Machine-learning estimates, not calculations

Crystal	System	Functional	Binding energy (positive if they attract) (between neutral defects) [eV]
4H-SiC	In-on-Si substitution paired with a F interstitial	ML-HSE06 hybrid DFT	2.24